Estimates from a network trained on simulations for materials that may not exist.

ML-DFT (r2SCAN) predicts that a (10-17) slab of Zr6MnRu3Ag2O2 (R-3m) has a surface energy per unit area of 1.79 J/m². ML-DFT-PBEsol gives a (10-10) slab of Zr6BeS2 (zirconium beryllium sulfide) (P-62m) a surface energy per unit area of 1.70 J/m². ML-r²SCAN+U+rVV10 gives a (001) slab of NaHoNiWO6 (P2_1) a surface energy per unit area of 1.32 J/m². ML-DFT (r2SCAN) gives a (150) slab of MgAl3PdN5 (magnesium aluminum palladium nitride) (C222_1) a surface energy per unit area of 2.05 J/m².